Estimated by a model fitted to DFT

surrogate r2SCAN+rVV10 predicts that Cu(100) on YZn(110) has a work of separation of 2.93 J m-2. surrogate r2SCAN+rVV10 predicts that Tm(10-11) on trigonal La2O3(0001) (remark: this method failed a lab check: work of separation) has a work of separation of 1.83 J m-2.